Estimated by a model fitted to DFT

estimated DFT-HSE06 gives the Si_O–I_O complex in ferroelectric orthorhombic hafnium oxide (remark: shallow levels aren't counted) a trap level Et − Ev (7+/5+) of 2.05 eV. ML-estimated DFT-HSE06 predicts that the Mg_Hf–Li_Zr complex in ordered Hf0.5Zr0.5O2 (space group Pc, no. 7) (an ordered alloy) (remark: shallow levels aren't counted) has a trap level Et − Ev (-/2-) of 1.6 eV.